| Compound | Space group | Case | Functional | Remark | Result |
|---|---|---|---|---|---|
| Ba2CoFeN | P4/mmm, No. 123 | - | ML-r2SCAN | - | Drude plasma energy ħΩ_p 1.93 eV |
| In0.375Ga0.625As0.125Sb0.875/GaSb interface grown on GaSb(110) | - | - | ML-HSE06+SOC | this method failed a lab check | Ec(GaSb) - Ec(In0.375Ga0.625As0.125Sb0.875) 0.21 eV |
| Ir2Tm5 | C2/c, No. 15 | - | ML-r2SCAN | - | shear elastic modulus 26.6 GPa |
| F6PtSn | C2/m, No. 12 | - | ML-r2SCAN+rVV10 | - | compression modulus 32.2 GPa |
| AuMo2V3 | P4/mmm, No. 123 | - | ML-r2SCAN | - | predicted band-gap energy 0.00 eV |
| amorphous Si81Na19 oxide | - | - | ML-r2SCAN+rVV10 | a learned potential made the glass | E 59 GPa |
| Ga8HfMg3 | R3m, No. 160 | - | ML-r2SCAN | - | compression modulus 76 GPa |
| Bi2TiY6(11-20) | P-62m, No. 189 | - | ML-r2SCAN | - | adsorption energy E_ads of F at the r2SCAN level -3.54 eV |
| BaCu5BiTe2S3 | P21/c | - | ML-HSE06 | - | high-frequency dielectric constant 10.8 |
| monolayer ZrS2 on Ir(111) | - | - | ML-r2SCAN+rVV10 with HSE06 band edges | this method failed a lab check | electron injection barrier 0.67 eV |
| ordered Hg0.5Zn0.5Se | I-42d, No. 122 | - | ML-HSE06 | - | formation energy per atom -0.58 eV/atom |
| Cr3Si on CdSe(000-1) | - | - | ML-r2SCAN | - | interface energy per unit area 1.69 J m⁻² |
| Ag3Sn(100)/Ga2AsP(100) [zincblende (110)] Schottky contact | - | - | ML-r2SCAN+rVV10 with HSE06 band edges | this method failed a lab check | electron injection barrier 1.13 eV |
| Lu2O11Ti4 | C2/c, No. 15 | indium-for-lutetium substitution (In_Lu) | ML-r2SCAN with HSE06 band edges | further charges may be stable | (+1/0) CTL above the VBM 0.90 eV |
| AsS6Ta6Te | P-6, No. 174 | - | ML-r2SCAN | - | formation energy per atom -0.98 eV/atom |
| R-3m LaSb5O12(10-14) on I-42d ZnCN2(100) | - | - | ML-r2SCAN+rVV10 | this method failed a lab check | interfacial work of separation 0.96 J m⁻² |
| amorphous In63P19Zn18 oxide | - | - | ML-r2SCAN+rVV10 | a learned potential made the glass | E_form -1.97 eV/atom |
| R-3m Ba3V2O8(01-12) on P21/c BaO2H2(001) | - | - | ML-r2SCAN+rVV10 with HSE06 band edges | - | Ev(Ba3V2O8) - Ev(BaO2H2) -0.46 eV |
| CNF | Cc | - | ML-DD-RSH-CAM with spin-orbit coupling | - | predicted band-gap energy 10.23 eV |
| P4/mmm Ba2Nb5O9(001) on P63mc ZnS(10-10) [4H polytype] | - | - | ML-r2SCAN+rVV10 | this method failed a lab check | interfacial work of separation 0.76 J m⁻² |
| B3MnTi | Cmcm, No. 63 | - | ML-r2SCAN | - | Drude plasma energy ħΩ_p 2.87 eV |
| La2O5Zn2 | C2/c, No. 15 | - | ML-r2SCAN+U | - | shear elastic modulus 45.9 GPa |
| As2Rh | P21/c, No. 14 | aluminum-for-arsenic substitution (Al_As) | ML-r2SCAN with HSE06 band edges | further charges may be stable | (+1/0) CTL above the VBM 0.12 eV |
| Si1−xGex (x = 0.34375)/Si1−xGex (x = 0.3125) interface grown on Si0.71875Ge0.28125(001) | - | - | ML-HSE06+SOC | this method failed a lab check | Ev(Si0.65625Ge0.34375) - Ev(Si0.6875Ge0.3125) 0.03 eV |
| Sc4As3S | R-3m | - | ML-r2SCAN | - | predicted band-gap energy 0.00 eV |
| L21 AlCo2Zr(331) | - | - | ML-r2SCAN | - | γ_surf 2.48 J m⁻² |
| SiSr2 | Pnma, No. 62 | strontium vacancy (V_Sr), at the chemical potential limit most favorable to the defect | ML-r2SCAN with HSE06 band edges | further charges may be stable | defect formation energy with EF halfway between the VBM and CBM 1.93 eV |
| Al4Ir3Ni2Si7Sr3 | I-4m2, No. 119 | - | ML-r2SCAN | - | electron-phonon resistivity at 300 K 37.7 μΩ-cm |
| As2BaHf | P4/nmm, No. 129 | Ba–Hf exchange defect, charge: 0 | ML-r2SCAN | - | energy required to interchange two atoms on nearby lattice sites 3.14 eV |
| LaGa2(0001) on top of CuGaSe2(110) | - | - | ML-r2SCAN+rVV10 | this method failed a lab check | interfacial work of separation 2.03 J m⁻² |
| amorphous Co61W20B19 alloy | - | - | ML-r2SCAN | a learned potential made the glass | gravimetric density 11.58 g/cm3 |
| a-La2O3-CaO (molar ratio 35.1:64.9) | - | - | ML-r2SCAN+rVV10 | a learned potential made the glass | gravimetric density 4.81 g/cm3 |